Compound & Space group & Functional & Reflectance (550 nm) [%] \\
\hline
BaPtBiSi & Cmcm, No. 63 & ML-r2SCAN+rVV10 & 45.0 \\
Ti$_{3}$V$_{9}$Zn$_{3}$MoW$_{8}$ & I4/mmm, No. 139 & ML-DFT (r2SCAN) & 56.5 \\
SrIrInFe & R3m, No. 160 & ML-DFT (r2SCAN) & 48.2 \\
Ta$_{4}$MnFe$_{3}$W$_{12}$ & P-62m, No. 189 & ML-DFT (r2SCAN) & 56.4 \\
Hf$_{2}$Ti$_{2}$Pd$_{2}$CN & P-31m, No. 162 & ML-DFT (r2SCAN) & 47.1 \\
skutterudite FeAs$_{3}$ & - & ML-DFT (r2SCAN) & 49.5 \\
NiScAl & P2$_{1}$/m, No. 11 & ML-DFT (r2SCAN) & 53.5 \\
Be$_{3}$Sn$_{2}$Mn & P6/mmm, No. 191 & ML-DFT (r2SCAN) & 58.7 \\